Estimated by a model fitted to DFT

With ML-predicted HSE06, we obtain for a Ca-on-Si substitution next to a Zr-on-Si substitution in alpha-quartz SiO₂ (#154) (remark: shallow levels aren't counted) an E(-/2-) - E_VBM of 3.52 eV. With ML-estimated HSE06, we obtain for a Lu-on-Al substitution next to interstitial O in alpha-Al₂O₃ a pairing energy ((Lu_Al–Oᵢ)²⁻ formed from Lu_Al⁰ + Oᵢ²⁻, isolated defects minus complex) of 0.89 eV. With ML-HSE06, we obtain for a vacancy of O next to interstitial Fe in monoclinic HfO2 (P21/c) a pairing energy ((V_O–Feᵢ)⁵⁺ formed from V_O²⁺ + Feᵢ³⁺, isolated defects minus complex) of -1.03 eV. With surrogate HSE06, we obtain for Ta on Al's site next to Zr on Al's site in wurtzite AlN (P63mc) a pairing energy (neutral defects, isolated defects minus complex) of 1.24 eV.